Pnma Sb2Se3(101) on Pnma BaBr2(001), fit 2 | ML-r2SCAN+rVV10 (remark: this method failed a lab check) | work per unit area to separate the interface into two free surfaces 0.25 J/m²